# Properties predicted by machine learning for materials that may not exist (not calculations)

Q: What does ML-r2SCAN give for AgPdF5 (#2)?
A: The elastic constant C66 is 15.2 GPa.

Task: estimate the ML-r2SCAN+U and HSE06 result for FeRb3O4 (#42).
Answer: elastic constant C66 16.8 GPa

Q: What does ML-r2SCAN+rVV10 give for Mg4InPSe4 (Pmn21)?
A: The elastic constant C66 is 13.9 GPa.

Task: estimate the ML-r2SCAN result for Al4Pd2La3 (#12).
Answer: elastic constant C66 36.3 GPa

Q: What does ML-r2SCAN give for Pd9Mg2La (#123)?
A: The elastic constant C66 is 59.0 GPa.

Q: What does ML-r2SCAN+rVV10 give for YSb2Te4 (#12)?
A: The elastic constant C66 is 13.0 GPa.

Q: What does ML-r2SCAN give for Pt5SiSb (#123)?
A: The elastic constant C66 is 85.3 GPa.

Task: estimate the ML-r2SCAN result for Cu9Zn4Y16Ge3 (#76).
Answer: elastic constant C66 39.0 GPa

Task: estimate the ML-r2SCAN result for Nb4GdB4 (#137).
Answer: elastic constant C66 140.4 GPa

Q: What does ML-r2SCAN give for SrBiSb (Cmcm)?
A: The elastic constant C66 is 23.7 GPa.

Q: What does ML-r2SCAN give for Ca2Pt2Ga3Si (Cm)?
A: The elastic constant C66 is 36.2 GPa.

Q: What does ML-r2SCAN+rVV10 and r2SCAN give for WBiCa4O (#107)?
A: The elastic constant C66 is 37.4 GPa.

Task: estimate the ML-r2SCAN+rVV10 result for Bi2Sb (C2/m).
Answer: elastic constant C66 20.7 GPa

Task: estimate the ML-r2SCAN+rVV10 result for C2H3F2ClO (#14).
Answer: elastic constant C66 7.1 GPa

Task: estimate the ML-r2SCAN result for W2Sn2Fe2Mn3Hf3 (#65).
Answer: elastic constant C66 66.6 GPa

Task: estimate the ML-r2SCAN result for CrHfB2 (#38).
Answer: elastic constant C66 228.4 GPa